compound; symmetry; system; method; result
TbCrGa3; Pm-3m; -; ML-DFT-r2SCAN; ε″ (interband, 1.5 eV) 24.7
Zr6OCl; R32; (10-10) surface plane; ML-DFT-r2SCAN; scalar surface stress ½ Tr f (positive if tensile) 1.52 N/m